Estimated by a model fitted to DFT

film of C15 MgCu2(100) on rock-salt LaBi(100) / surrogate r2SCAN+rVV10 / W_sep: 1.8 J/m^2
Pnma Ni2Ge(101) on P2/c ScTaO4(010) / surrogate r2SCAN+rVV10 (remark: this method failed a lab check: work of separation) / W_sep: 1.1 J/m^2
film of TaN(11-20) [P-6m2] on monoclinic LuNbO4(110) / surrogate r2SCAN+rVV10 (remark: this method failed a lab check: work of separation) / W_sep: 1.9 J/m^2
film of zinc-blende AlSb(110) on PuBr3-type DyCl3(001) / surrogate r2SCAN+rVV10 / W_sep: 0.3 J/m^2
film of δ-ZnCl2(110) on hexagonal BaAgSb(10-12) / surrogate r2SCAN+rVV10 / W_sep: 0.9 J/m^2
film of hexagonal NbAu2(11-20) on trigonal TiTe2(0001) / surrogate r2SCAN+rVV10 / W_sep: 1.3 J/m^2
film of hexagonal MoTe2(0001) on tetragonal Pr2O2Te(101) / surrogate r2SCAN+rVV10 / W_sep: 0.3 J/m^2
film of tetragonal Mo5Si3(100) on cubic NaF(100) / surrogate r2SCAN+rVV10 (remark: this method failed a lab check: work of separation) / W_sep: 0.6 J/m^2
Ni(001) in contact with baddeleyite-type HfO2(111) / surrogate r2SCAN+rVV10 (remark: this method failed a lab check: a work of adhesion's change between two substrates) / W_sep: 1.7 J/m^2
film of tetragonal HfO2(100) on rhombohedral B(11-20) / surrogate r2SCAN+rVV10 / W_sep: 2.6 J/m^2
film of rock-salt ThP(100) on cubic LaSb(100) / surrogate r2SCAN+rVV10 / W_sep: 0.9 J/m^2
film of hexagonal NiAs(10-11) on hexagonal Zn(0001) / surrogate r2SCAN+rVV10 / W_sep: 1.8 J/m^2
film of cubic Cs2SnCl6(111) on orthorhombic V2MoO8(010) / surrogate r2SCAN+rVV10 / W_sep: 0.3 J/m^2
film of cubic ZrIr3(100) on hexagonal LaGa2(10-11) / surrogate r2SCAN+rVV10 / W_sep: 4.1 J/m^2
Cc Cu2GeS3(010) on F-43m CuCl(110) / surrogate r2SCAN+rVV10 / W_sep: 0.8 J/m^2
film of cubic YPt3(100) on cubic V3Si(100) / surrogate r2SCAN+rVV10 / W_sep: 5.3 J/m^2
film of fcc Al(110) on 2H-AgAlO2(10-10) / surrogate r2SCAN+rVV10 (remark: this method failed a lab check: work of separation) / W_sep: 2.1 J/m^2
film of orthorhombic YGe(001) on cubic LaSe(100) / surrogate r2SCAN+rVV10 / W_sep: 1.1 J/m^2
Fm-3m LaMg3(100) on P63/mmc Be(0001) / surrogate r2SCAN+rVV10 / W_sep: 2.1 J/m^2
Cmcm ZrSi2(001) on Fm-3m Au(111) / surrogate r2SCAN+rVV10 / W_sep: 2.5 J/m^2
film of η′-Cu6Sn5(001) on antifluorite Rh2P(100) / surrogate r2SCAN+rVV10 / W_sep: 3.4 J/m^2
film of fcc Ni(100) on monoclinic Nb2Se3(10-1) / surrogate r2SCAN+rVV10 / W_sep: 1.9 J/m^2
Pm-3m YB6(111) on Pm-3m HoHg(111) / surrogate r2SCAN+rVV10 / W_sep: 2.1 J/m^2
film of hexagonal SrPd5(10-10) on tetragonal Ta3B2(111) / surrogate r2SCAN+rVV10 / W_sep: 4.8 J/m^2
film of tetragonal Nb3Si(110) on body-centered tetragonal In(101) / surrogate r2SCAN+rVV10 / W_sep: 2.8 J/m^2
film of fcc Ac(100) on cubic YNiBi(100) / surrogate r2SCAN+rVV10 (remark: this method failed a lab check: work of separation) / W_sep: 1.8 J/m^2
film of cubic ScS(100) on monoclinic ZnAs2(100) / surrogate r2SCAN+rVV10 (remark: this method failed a lab check: work of separation) / W_sep: 0.5 J/m^2
film of CrB-type NiB(110) on orthorhombic CoB(210) / surrogate r2SCAN+rVV10 / W_sep: 3.6 J/m^2
film of cubic Ir(110) on tetragonal ZnF2(110) / surrogate r2SCAN+rVV10 (remark: this method failed a lab check: work of separation) / W_sep: 0.9 J/m^2
film of pyrochlore Bi2Ir2O7(111) on trigonal Ge2Sb2Te5(0001) / surrogate r2SCAN+rVV10 (remark: this method failed a lab check: work of separation) / W_sep: 0.8 J/m^2
AgMg(110) on B2O3(01−11) (trigonal boria structure) / surrogate r2SCAN+rVV10 (remark: this method failed a lab check: a work of adhesion's change between two substrates) / W_sep: 0.5 J/m^2
Fm-3m Co2MnSn(111) on Im-3m W(110) / surrogate r2SCAN+rVV10 / W_sep: 5.2 J/m^2